Nb3N2 (R-3c), (11-23) surface
functional: ML-r2SCAN+rVV10
workfunction: 4.10 eV